Estimates from a network trained on simulations for known or invented materials (not calculations)

Pb2Pt3O9 (I23); ML-r²SCAN; widest phononic band gap 66 cm⁻¹
CuInF₅ (#15); ML-r²SCAN; widest phononic band gap 11 cm⁻¹
Sc₂S₃ (scandium sesquisulfide) (#10); ML-r2SCAN+rVV10; widest phononic band gap 0 cm⁻¹
BaLa₂S₄ (#227); ML-r²SCAN; widest phononic band gap 21 cm⁻¹
Ca2ScPO6 (P31c); ML-r²SCAN; widest phononic band gap 166 cm⁻¹
Mg2MnTiO6 (P21/c); ML-r2SCAN+U; widest phononic band gap 66 cm⁻¹
ZnLa₂Y₂O₇ (#65); ML-r²SCAN; widest phononic band gap 11 cm⁻¹
HfP3Pt9Rh2 (I4/mmm); ML-r²SCAN; widest phononic band gap 82 cm⁻¹